Surrogate-model predictions

Within surrogate hybrid DFT (HSE06), B on Hf's site next to Zr on Hf's site in monoclinic HfO2 (P21/c) (remark: shallow levels aren't counted) is found to have an ε(-1/0) − Ev of 0.97 eV.
Sn at the Si position next to Be at the C position in 3C-CSi (F-43m, no. 216) was studied in estimated hybrid DFT (HSE06) (remark: shallow levels aren't counted), where its ε(-1/0) − Ev equals 1.2 eV.
Cl in an interstitial position next to S at the O position in bixbyite In2O3 (Ia-3, no. 206) was studied in estimated hybrid DFT (HSE06) (remark: shallow levels aren't counted), where its ε(+1/+3) − Ev equals 1.25 eV.
I at the O position next to Ge at the Si position in low quartz (O2Si) was studied in surrogate hybrid DFT (HSE06) (remark: shallow levels aren't counted), where its ε(0/+1) − Ev equals 5.1 eV.
Within ML-estimated hybrid DFT (HSE06), interstitial C next to interstitial Cl in α-Al2O3 (R-3c) (remark: shallow levels aren't counted) is found to have an ε(-3/-1) − Ev of 5.98 eV.
Within ML-hybrid DFT (HSE06), Sc on La's site next to Zn on Al's site in rhombohedral LaAlO3 (R-3c) (remark: shallow levels aren't counted) is found to have an ε(+1/+2) − Ev of 0.17 eV.
Co in an interstitial position next to Cu at the Zn position in wurtzite OZn was studied in surrogate hybrid DFT (HSE06) (remark: shallow levels aren't counted), where its ε(0/+1) − Ev equals 1.93 eV.
A Be substitutional next to an Al substitutional in c-Si was studied in ML-estimated hybrid DFT (HSE06) (remark: shallow levels aren't counted), where its ε(-2/-1) − Ev equals 0.48 eV.
Within surrogate hybrid DFT (HSE06), Zn at the Mo position next to B at the Mo position in 2H-MoS2 (P6_3/mmc, no. 194) (remark: shallow levels aren't counted) is found to have an ε(-1/0) − Ev of 0.27 eV.
Within ML-estimated hybrid DFT (HSE06), H in an interstitial position next to Ca at the Hf position in ordered Hf0.5Zr0.5O2 (Pc, no. 7) (modeled as an ordered alloy) (remark: shallow levels aren't counted) is found to have an ε(-3/-1) − Ev of 4.23 eV.
Lu at the Sn position next to Ca at the Sn position in rutile O2Sn (P4_2/mnm, no. 136) was studied in estimated hybrid DFT (HSE06) (remark: shallow levels aren't counted), where its ε(0/+1) − Ev equals 0.39 eV.
Within estimated hybrid DFT (HSE06), Ca on Y's site next to interstitial Li in cubic Y2O3 (Ia-3) (remark: shallow levels aren't counted) is found to have an ε(0/+1) − Ev of 0.36 eV.
C on Zr's site next to interstitial Li in monoclinic ZrO2 (P21/c) was studied in ML-hybrid DFT (HSE06) (remark: shallow levels aren't counted), where its ε(+3/+4) − Ev equals 0.21 eV.
Cl at the O position next to Ca at the Sc position in cubic O3Sc2 was studied in ML-predicted hybrid DFT (HSE06) (remark: shallow levels aren't counted), where its ε(+2/+3) − Ev equals 0.18 eV.
A vacancy on the Ga sublattice next to Li at the Ga position in wurtzite GaN was studied in surrogate hybrid DFT (HSE06) (remark: shallow levels aren't counted), where its ε(0/+1) − Ev equals 0.72 eV.
Sb at the B position next to Be at the B position in zinc-blende BN was studied in ML-hybrid DFT (HSE06) (remark: shallow levels aren't counted), where its ε(-1/0) − Ev equals 4.47 eV.